Properties predicted by machine learning for possibly hypothetical materials:

ML-r2SCAN meta-GGA predicts that BaTiS3 (space group Pnma) has a clamped-ion polarisability of 21.3 Å³ per formula unit.